Estimated by a model fitted to DFT

| formula | system | theory | binding energy of the complex (energy cost of separating the pair) for H(i)⁻ + Li(i)⁻ -> (H(i)-Li(i))²⁻ [eV] |
|---|---|---|---|
| ferroelectric orthorhombic HfO2 | hydrogen–lithium complex (H(i)–Li(i)) | ML-predicted HSE06 | 0.36 |